Task: estimate the ML-r²SCAN result for Ca$_7$Mg$_7$Si$_3$Sn$_3$C$_4$ [P321].
Answer: imaginary part of the interband dielectric function at 0.5 eV 9.4